# Estimates from a network trained on simulations for real and hypothetical materials

Crystal; Method; Remark; Result
junction between Sn0.125Ge0.875 and Si0.875Ge0.0625Sn0.0625 on Ge(110); ML-HSE06 + spin-orbit coupling; this method failed a lab check; valence band offset of Ge0.875Sn0.125 with respect to Si0.875Ge0.0625Sn0.0625 0.71 eV
Al0.4375Ga0.5625As0.25P0.75/In0.3125Ga0.6875P on Al0.1875Ga0.8125As0.125P0.875(001); ML-HSE06 + spin-orbit coupling; this method failed a lab check; valence band offset of Al0.4375Ga0.5625As0.25P0.75 with respect to In0.3125Ga0.6875P -0.20 eV
GaAs/In0.875Ga0.125As on GaAs(001); ML-HSE06 + spin-orbit coupling; this method failed a lab check; valence band offset of GaAs with respect to In0.875Ga0.125As -0.31 eV
junction between Ga0.4375In0.5625As and InP0.375As0.625 on InP(001); ML-HSE06 + spin-orbit coupling; this method failed a lab check; valence band offset of In0.5625Ga0.4375As with respect to InAs0.625P0.375 0.06 eV
In0.125Al0.5625Ga0.3125N/Al0.5625Ga0.4375N on In0.375Ga0.625N(0001); ML-HSE06 + spin-orbit coupling; this method failed a lab check; valence band offset of In0.125Al0.5625Ga0.3125N with respect to Al0.5625Ga0.4375N 0.01 eV
junction between ZnSe and Zn0.8125Mg0.1875S0.5Se0.5 on ZnS0.0625Se0.9375(001); ML-HSE06 + spin-orbit coupling; this method failed a lab check; valence band offset of ZnSe with respect to Zn0.8125Mg0.1875S0.5Se0.5 0.41 eV
junction between In0.1875Al0.125Ga0.6875As and In0.0625Ga0.9375As0.4375P0.5625 on GaAs(001); ML-HSE06 + spin-orbit coupling; this method failed a lab check; valence band offset of In0.1875Al0.125Ga0.6875As with respect to In0.0625Ga0.9375As0.4375P0.5625 0.18 eV
junction between Ga0.5Al0.5N and Ga0.625In0.375N on GaN(0001); ML-HSE06 + spin-orbit coupling; this method failed a lab check; valence band offset of Al0.5Ga0.5N with respect to In0.375Ga0.625N -0.72 eV
ZnO/Al0.25Ga0.75N on ZnO(10−10); ML-HSE06 + spin-orbit coupling; this method failed a lab check; valence band offset of ZnO with respect to Al0.25Ga0.75N 0.14 eV
junction between In0.375Al0.625As0.125P0.875 and In0.25Al0.25Ga0.5As on GaAs(110); ML-HSE06 + spin-orbit coupling; this method failed a lab check; valence band offset of In0.375Al0.625As0.125P0.875 with respect to In0.25Al0.25Ga0.5As -0.72 eV
junction between ZnSe and ZnTe0.5S0.5 on ZnS0.3125Te0.6875(001); ML-HSE06 + spin-orbit coupling; this method failed a lab check; valence band offset of ZnSe with respect to ZnS0.5Te0.5 -0.36 eV
junction between Al0.3125In0.6875As and Al0.875Ga0.125As0.4375Sb0.5625 on InAs0.0625P0.9375(001); ML-HSE06 + spin-orbit coupling; this method failed a lab check; valence band offset of In0.6875Al0.3125As with respect to Al0.875Ga0.125As0.4375Sb0.5625 -0.22 eV
junction between Ga0.75In0.25As and In0.125Al0.125Ga0.75As on AlAs0.875Sb0.125(001); ML-HSE06 + spin-orbit coupling; this method failed a lab check; valence band offset of In0.25Ga0.75As with respect to In0.125Al0.125Ga0.75As 0.09 eV
GaN/In0.125Ga0.875Sb on AlN(0001); ML-HSE06 + spin-orbit coupling; this method failed a lab check; valence band offset of GaN with respect to In0.125Ga0.875Sb -1.99 eV
junction between Al0.8125In0.1875As and In0.4375Al0.5Ga0.0625P on GaP(110); ML-HSE06 + spin-orbit coupling; this method failed a lab check; valence band offset of In0.1875Al0.8125As with respect to In0.4375Al0.5Ga0.0625P 0.47 eV
junction between CdS and Al0.125In0.875P on In0.3125Al0.6875P(001); ML-HSE06 + spin-orbit coupling; this method failed a lab check; valence band offset of CdS with respect to In0.875Al0.125P -0.92 eV
junction between Ga0.5625Al0.4375As and Al0.75In0.25As on GaAs(001); ML-HSE06 + spin-orbit coupling; this method failed a lab check; valence band offset of Al0.4375Ga0.5625As with respect to In0.25Al0.75As 0.08 eV
junction between In0.625Ga0.375As0.5P0.5 and AlP on GaAs(110); ML-HSE06 + spin-orbit coupling; this method failed a lab check; valence band offset of In0.625Ga0.375As0.5P0.5 with respect to AlP 0.88 eV
junction between Ge0.40625Si0.59375 and In0.625Ga0.375As0.5P0.5 on Ge(110); ML-HSE06 + spin-orbit coupling; this method failed a lab check; valence band offset of Si0.59375Ge0.40625 with respect to In0.625Ga0.375As0.5P0.5 0.18 eV
In0.125Al0.875N/In0.25Ga0.75N on In0.125Ga0.875N(0001); ML-HSE06 + spin-orbit coupling; this method failed a lab check; valence band offset of In0.125Al0.875N with respect to In0.25Ga0.75N -0.57 eV
junction between Mg0.4375Cd0.5625S and Al0.4375In0.5625As on MgS0.8125Se0.1875(110); ML-HSE06 + spin-orbit coupling; this method failed a lab check; valence band offset of Cd0.5625Mg0.4375S with respect to In0.5625Al0.4375As -1.82 eV
junction between Ge0.75Si0.25 and Ge0.28125Si0.71875 on Si0.96875Ge0.03125(001); ML-HSE06 + spin-orbit coupling; this method failed a lab check; valence band offset of Si0.25Ge0.75 with respect to Si0.71875Ge0.28125 0.49 eV
MgS/In0.3125Ga0.6875As0.3125P0.6875 on GaAs(110); ML-HSE06 + spin-orbit coupling; this method failed a lab check; valence band offset of MgS with respect to In0.3125Ga0.6875As0.3125P0.6875 -2.28 eV
junction between In0.625Al0.375As0.9375Sb0.0625 and Al0.6875In0.3125Sb on GaSb(001); ML-HSE06 + spin-orbit coupling; this method failed a lab check; valence band offset of In0.625Al0.375As0.9375Sb0.0625 with respect to In0.3125Al0.6875Sb -0.45 eV